# Predictions of a model fitted to DFT (not first-principles results)

ML-r2SCAN with HSE06 band edges gives InAlAs₂(110) covered by IrSi (remark: this method failed a lab check) an electron injection barrier of 0.5 eV.
ML-r2SCAN with HSE06 band edges predicts that ZnO(0001) covered by MgB₂ (remark: this method failed a lab check) has an electron injection barrier of -0.6 eV.
ML-r2SCAN with HSE06 band edges gives Si(110) covered by MnNi₃, with Pd segregation (remark: this method failed a lab check) an electron injection barrier of 0.6 eV.
ML-r2SCAN with HSE06 band edges predicts that ZnSe(001) covered by Ta₂AlC (remark: this method failed a lab check) has an electron injection barrier of 0.9 eV.
ML-r2SCAN with HSE06 band edges gives 4H-SiC(0001) covered by WNi₄ (remark: this method failed a lab check) an electron injection barrier of 1.5 eV.
ML-r2SCAN with HSE06 band edges gives ZnTe(001) covered by MoNi₃ (remark: this method failed a lab check) an electron injection barrier of 1.5 eV.
ML-r2SCAN with HSE06 band edges gives PdSb2 on Si(111) (remark: this method failed a lab check) an electron injection barrier of 0.7 eV.
ML-r2SCAN with HSE06 band edges predicts that Cr3Ga on Si(110), with segregated O (remark: this method failed a lab check) has an electron injection barrier of 0.4 eV.
ML-r2SCAN with HSE06 band edges gives Ge(110) covered by NbPt₂ (remark: this method failed a lab check) an electron injection barrier of 0.6 eV.
ML-r2SCAN with HSE06 band edges predicts that Ge(110) covered by La₃In (remark: this method failed a lab check) has an electron injection barrier of 0.6 eV.
ML-r2SCAN with HSE06 band edges gives SiGe(001) covered by PtSn (remark: this method failed a lab check) an electron injection barrier of 0.8 eV.
ML-r2SCAN with HSE06 band edges predicts that RuB2 on AlN(0001) (remark: this method failed a lab check) has an electron injection barrier of 2.7 eV.